- F6Rb2Th (space group P-62m, no. 189): ML-DFT-HSE06 high-frequency dielectric constant 2.22